Machine-learning estimates, not calculations

Q: What does ML-estimated r²SCAN+rVV10 give for hexagonal CdSe(11-20) with a tetragonal Hf3Si2(100) overlayer (remark: this method failed a lab check: work of separation)?
A: The interfacial work of separation is 2.24 J m-2.

Q: What does ML-estimated r²SCAN+rVV10 give for cubic Pt(100) with a cubic PdAs2(100) overlayer?
A: The interfacial work of separation is 3.22 J m-2.

Q: What does ML-estimated r²SCAN+rVV10 give for rhombohedral NiCl2(0001) with a tetragonal TaMoN(001) overlayer (remark: this method failed a lab check: work of separation)?
A: The interfacial work of separation is 0.58 J m-2.

Q: What does ML-estimated r²SCAN+rVV10 give for tetragonal InGaP2(112) [zincblende (110)] with a cubic Au(110) overlayer (remark: this method failed a lab check: work of separation)?
A: The interfacial work of separation is 1.54 J m-2.

Q: What does ML-estimated r²SCAN+rVV10 give for orthorhombic CuSe2(010) with a hexagonal WC(10-10) overlayer?
A: The interfacial work of separation is 1.4 J m-2.

Q: What does ML-estimated r²SCAN+rVV10 give for hexagonal Nd(0001) with a rhombohedral Pt3Te4(0001) overlayer?
A: The interfacial work of separation is 2.05 J m-2.

Task: estimate the ML-estimated r²SCAN+rVV10 result for cubic BaTe(100) with a hexagonal BaNiO3(11-20) overlayer.
Answer: interfacial work of separation 0.75 J m-2

Q: What does ML-estimated r²SCAN+rVV10 give for tetragonal InGaSb2(100) [zincblende (110)] with a cubic CdSe(110) overlayer?
A: The interfacial work of separation is 1 J m-2.

Q: What does ML-estimated r²SCAN+rVV10 give for Cmcm TaB(010) on P4/mmm PdHg(101)?
A: The interfacial work of separation is 3.67 J m-2.

Task: estimate the ML-estimated r²SCAN+rVV10 result for tetragonal Fe2B(001) with an orthorhombic HfSi(210) overlayer.
Answer: interfacial work of separation 4.03 J m-2

Task: estimate the ML-estimated r²SCAN+rVV10 result for cubic AgBr(110) with a cubic Ni(110) overlayer (remark: this method failed a lab check: work of separation).
Answer: interfacial work of separation 1.63 J m-2

Task: estimate the ML-estimated r²SCAN+rVV10 result for trigonal SrSb2O6(10-12) with a cubic SrO(100) overlayer.
Answer: interfacial work of separation 1.15 J m-2